Surrogate-model predictions

* cubic boron nitride (BN) (space group F-43m), Sb on the B site paired with interstitial Na (Sb_{B}–Naᵢ): estimated HSE06 binding energy (positive if they attract) (Fermi level at mid-gap) -1.16 eV
* ZB gallium arsenide, missing Ga atom paired with interstitial Co (v_{Ga}–Coᵢ): surrogate HSE06 binding energy (positive if they attract) (v_Ga(-1) + Co_i(+1) → v_Ga–Co_i(0)) 0.96 eV
* wurtzite aluminum nitride (space group P6₃mc), Mn on the Al site paired with Se on the N site (MnAl–SeN): estimated HSE06 binding energy (positive if they attract) (Mn_Al(0) + Se_N(+1) → Mn_Al–Se_N(+1)) 0.65 eV
* diamond (carbon), As on a lattice site paired with interstitial Mn (As_{C}–Mnᵢ): surrogate HSE06 binding energy (positive if they attract) (As_C(+1) + Mn_i(0) → As_C–Mn_i(+1)) 0.9 eV
* diamond-cubic germanium, C on a lattice site paired with Zr on a lattice site (CGe–ZrGe): surrogate HSE06 binding energy (positive if they attract) (C_Ge(0) + Zr_Ge(0) → C_Ge–Zr_Ge(0)) 0.63 eV
* 4H-silicon carbide, Ni on the C site paired with interstitial O (Ni_{C}–Oᵢ): ML-HSE06 binding energy (positive if they attract) (Ni_C(+2) + O_i(0) → Ni_C–O_i(+2)) 1.67 eV
* monoclinic hafnium oxide (space group P2₁/c), Hf-on-O antisite paired with interstitial Li (Hf_{O}–Liᵢ): ML-predicted HSE06 binding energy (positive if they attract) (between neutral defects) 1.39 eV
* 2H-tungsten diselenide, Ta on the W site paired with interstitial Li (Ta_{W}–Liᵢ): ML-HSE06 binding energy (positive if they attract) (Ta_W(-1) + Li_i(+1) → Ta_W–Li_i(0)) 0.41 eV
* monoclinic ZrO2 (space group P21/c), P on O's site next to a vacancy of O: ML-estimated HSE06 binding energy (positive if they attract) (P_O(-1) + v_O(+2) → P_O–v_O(+1)) 1.46 eV
* romarchite (tin monoxide), As on the O site paired with a missing Sn atom (AsO–VSn): ML-HSE06 binding energy (positive if they attract) (Fermi level at the conduction band's bottom) 0.3 eV
* beta-Ga2O3 (space group C2/m), Ni on Ga's site next to interstitial Ga: ML-predicted HSE06 binding energy (positive if they attract) (Ni_Ga(-1) + Ga_i(+3) → Ni_Ga–Ga_i(+2)) 2.04 eV
* HfSiO4 (space group I41/amd), Ti on Hf's site next to W on Hf's site: ML-estimated HSE06 binding energy (positive if they attract) (Fermi level at mid-gap) 0.21 eV
* tetragonal strontium titanate, As on the Sr site paired with Si on the Ti site (AsSr–SiTi): surrogate HSE06 binding energy (positive if they attract) (between neutral defects) 0.04 eV
* rutile tin dioxide (space group P4₂/mnm), Zn on the Sn site paired with interstitial Co (Zn_{Sn}–Coᵢ): surrogate HSE06 binding energy (positive if they attract) (Zn_Sn(-2) + Co_i(+2) → Zn_Sn–Co_i(0)) 2.56 eV
* monoclinic ordered Hf₀.₅Zr₀.₅O₂ (space group Pc), Li on the Hf site paired with interstitial H (Li_{Hf}–Hᵢ), ordered mixed crystal: ML-predicted HSE06 binding energy (positive if they attract) (Li_Hf(-3) + H_i(-1) → Li_Hf–H_i(-4)) 0.01 eV
* θ-alumina, Y on the Al site paired with interstitial C (Y_{Al}–Cᵢ): surrogate HSE06 binding energy (positive if they attract) (Fermi level at the conduction band's bottom) 0.82 eV